Estimates, from a fitted model

Short answer: ML-estimated electronic dielectric constant of Pd0.92Sr0.08S is 14.